Estimated by a model fitted to DFT

When Cu<sub>2</sub>O(110) [Pn-3m] on top of BeAl<sub>2</sub>O<sub>4</sub>(010) [Pnma] is calculated with estimated r2SCAN+rVV10, the interfacial work of separation is 1.4 J m-2.

When P4/mbm Mo3B2(110) on Pnma BaCeO3(001) is calculated with estimated r2SCAN+rVV10 (remark: this method failed a lab check: work of separation), the interfacial work of separation is 2.6 J m-2.

We ran estimated r2SCAN+rVV10 on Fm-3m YH2(110) on P63/mmc C(0001) and found that its interfacial work of separation is 1 J m-2.

We ran estimated r2SCAN+rVV10 on P63/mmc Ti(0001) on Fm-3m BaO(100) (remark: this method failed a lab check: work of separation) and found that its interfacial work of separation is 1.5 J m-2.

We ran estimated r2SCAN+rVV10 on Mo(110) [Im-3m] on top of Hf<sub>3</sub>AlN(001) [Cmcm] and found that its interfacial work of separation is 4.2 J m-2.

We ran estimated r2SCAN+rVV10 on KLaTe<sub>2</sub>(0001) [R-3m] on top of YCuS<sub>2</sub>(100) [Pnma] and found that its interfacial work of separation is 0.3 J m-2.

When Pm-3m LaZn(110) on P42/n Zr3Si(100) is calculated with estimated r2SCAN+rVV10, the interfacial work of separation is 2.5 J m-2.

When Cs(110) [Im-3m] on top of La(100) [Fm-3m] is calculated with estimated r2SCAN+rVV10, the interfacial work of separation is 0.4 J m-2.